Surrogate-model predictions

Compound & Space group & System & Method & Binding energy of the +2 complex [eV] \\
\hline
HfO2 & Pca21 & Al on Hf's site next to Fe on Hf's site & ML-HSE06 & 0.38 \\